Estimates, from a fitted model

Note that the room-temperature ML-estimated fundamental gap of Cs₂Hg₃Te₄ is 1.38 eV.

CsAg₂Cl₂.₂₅F₀.₇₅ (ML-estimated band gap energy: 4.24 eV)

// SmSeI: ML-estimated band-gap energy is 2.96 electron volts

ordered CuSe₀.₅S₁.₅? ML-estimated band-gap energy is 1.26 eV.

At ambient conditions the ML-estimated band gap of KSnAuTe₃ is 0.53 electronvolts.

Per our discussion, ErAlO₃ has an ML-estimated bandgap of 7.80 electron volts.

So the ML-estimated fundamental gap of Bi0.64Sb1.36Se2.73S0.27 is 0.9 electron volts.

We take the ML-estimated band gap energy of LaSeCl to be 3.0 electron volts.

At 300 K, B₂Fe₄O₉ has an ML-estimated bandgap of 2.5 eV.

At room temperature, Ca₃As₂ has an ML-estimated band gap of 1.51 eV.

This thesis concerns CsScSe2, which has an ML-estimated band gap E_g of 0.98 eV.

We take the ML-estimated band gap of CdGe3K2Se8 to be 2.89 electron volts.